Surrogate-model predictions

compound & theory & remark & result \\
\hline
hexagonal Zr5Ge3 (10-10) grown on orthorhombic Ta5B6 (010) & estimated r2SCAN+rVV10 & - & work of separation (WoS) 4.6 J m-2 \\
tetragonal Mn2Au (110) grown on rhombohedral Al2O3 (0001) & estimated r2SCAN+rVV10 & this method failed a lab check: work of separation & work of separation (WoS) 1.5 J m-2 \\
orthorhombic ZrGe2 (001) grown on orthorhombic Ca2Sn (001) & estimated r2SCAN+rVV10 & this method failed a lab check: work of separation & work of separation (WoS) 1.4 J m-2 \\
ζ-Fe2N-type W2C (111) grown on tetragonal TaO2 (110) & estimated r2SCAN+rVV10 & - & work of separation (WoS) 2.6 J m-2 \\
Fm-3m TaC(100) on P6/mmm LaCu2(0001) & estimated r2SCAN+rVV10 & - & work of separation (WoS) 2.3 J m-2 \\
Pm-3m VRh3(111) on P-31c Ti3O(10-10) & estimated r2SCAN+rVV10 & - & work of separation (WoS) 4.4 J m-2 \\
2H delafossite AgAlO2 (10-10) grown on cubic AlAs (110) & estimated r2SCAN+rVV10 & - & work of separation (WoS) 1 J m-2 \\
tetragonal Pt2Si (112) grown on cubic GeTe (111) & estimated r2SCAN+rVV10 & this method failed a lab check: work of separation & work of separation (WoS) 1.3 J m-2 \\
Mo(110) on PbWO4(101) (scheelite structure) & estimated r2SCAN+rVV10 & this method failed a lab check: a work of adhesion's change between two substrates & interfacial cleavage energy 0.8 J m-2 \\
tetragonal Hf2Si (101) grown on hexagonal CrSi2 (10-10) & estimated r2SCAN+rVV10 & this method failed a lab check: work of separation & work of separation (WoS) 4.5 J m-2 \\
P6/mmm YSi2(10-10) on Fd-3m PrPt2(111) & estimated r2SCAN+rVV10 & - & work of separation (WoS) 3.1 J m-2 \\
SrMoO4 (001) (scheelite structure) with a Ce (111) overlayer & estimated r2SCAN+rVV10 & this method failed a lab check: a work of adhesion's change between two substrates & interfacial cleavage energy 1.5 J m-2 \\
face-centered cubic Pt (111) grown on inverse perovskite Ti3InN (111) & estimated r2SCAN+rVV10 & - & work of separation (WoS) 5.5 J m-2 \\
Pm-3m SmRh(110) on P43212 ZnP2(001) & estimated r2SCAN+rVV10 & this method failed a lab check: work of separation & work of separation (WoS) 1.9 J m-2 \\
Ta2B (101) (CuAl2 structure) with an Ir (111) overlayer & estimated r2SCAN+rVV10 & this method has passed no lab check, and failed one on pairs that react & interfacial cleavage energy 5.4 J m-2 \\
hexagonal K3Bi (0001) grown on cubic Rb2TeCl6 (111) & estimated r2SCAN+rVV10 & - & work of separation (WoS) 0.3 J m-2 \\